Values estimated by a neural network for materials that may not exist (not simulated directly):

ML-r2SCAN shifted to the HSE06 gap run on SrCa2Br6 (Immm) finished: Δn(589 nm) = 0.0159
an ML model of an independent-particle absorption spectrum (r2SCAN+rVV10, shifted to HSE06's gap) run on Cs6TlInGa2Sb6 (P-4m2) finished: Δn(589 nm) = 0.55
ML-r2SCAN+rVV10 shifted to the HSE06 gap run on orthorhombic Mg2Ge4Se5S5 (#42) finished: Δn(589 nm) = 0.076
ML-r2SCAN+rVV10 shifted to the HSE06 gap run on orthorhombic Rb2Cr4As3Se6S6 (#65) finished: Δn(589 nm) = 0.38
ML-r2SCAN+rVV10 shifted to the HSE06 gap run on triclinic Bi15H11FMo2O3Se (#2) finished: Δn(589 nm) = 0.63
ML-r2SCAN+rVV10 shifted to the HSE06 gap run on monoclinic SrHg2Sn3Se6 (#8) finished: Δn(589 nm) = 0.78
ML-r2SCAN+rVV10 shifted to the HSE06 gap run on KNa5Br6 (C2/m) finished: Δn(589 nm) = 0.0010
ML-r2SCAN+rVV10 shifted to the HSE06 gap run on K2NaTbBr6 (F222) finished: Δn(589 nm) = 0.0067
ML-r2SCAN shifted to the HSE06 gap run on orthorhombic BaGd2ZnS5 (#62) finished: Δn(589 nm) = 0.037
ML-r2SCAN shifted to the HSE06 gap with spin–orbit coupling run on KPbSbCl6 (P312) finished: Δn(589 nm) = 0.048
ML-r2SCAN+U shifted to the HSE06 gap run on trigonal SrV2F6 (#162) finished: Δn(589 nm) = 0.0130
ML-r2SCAN+U shifted to the HSE06 gap run on tetragonal GaMoIrO6 (#102) finished: Δn(589 nm) = 0.51
ML-r2SCAN+rVV10 shifted to the HSE06 gap run on monoclinic Sr6ZrMn2Te5S4 (#12) finished: Δn(589 nm) = 0.35
ML-r2SCAN+rVV10 shifted to the HSE06 gap run on ZnPdCl6 (P-31c) finished: Δn(589 nm) = 0.112
ML-r2SCAN+U shifted to the HSE06 gap run on trigonal Sr4Cr3Cu3ReO15 (#158) finished: Δn(589 nm) = 0.30
ML-r2SCAN shifted to the HSE06 gap run on orthorhombic PbTi2O5 (#59) finished: Δn(589 nm) = 0.083
ML-r2SCAN+rVV10 shifted to the HSE06 gap run on monoclinic H19C14BrN2O6 (#15) finished: Δn(589 nm) = 0.29
ML-r2SCAN shifted to the HSE06 gap run on hexagonal MgBe4C2HF (#186) finished: Δn(589 nm) = 0.225
ML-r2SCAN shifted to the HSE06 gap run on monoclinic LiBiSrO3 (#11) finished: Δn(589 nm) = 0.159
ML-r2SCAN shifted to the HSE06 gap run on monoclinic TlCr5S8 (#12) finished: Δn(589 nm) = 0.26
ML-r2SCAN shifted to the HSE06 gap run on orthorhombic La2ThS5 (#62) finished: Δn(589 nm) = 0.035
ML-r2SCAN+rVV10 shifted to the HSE06 gap run on rhombohedral ThF2Br2 (#166) finished: Δn(589 nm) = 0.097
ML-r2SCAN shifted to the HSE06 gap run on RaAl2Ge2O8 (P21/c) finished: Δn(589 nm) = 0.0091
ML-r2SCAN+rVV10 shifted to the HSE06 gap run on tetragonal CsLiCdCl4 (#121) finished: Δn(589 nm) = 0.0175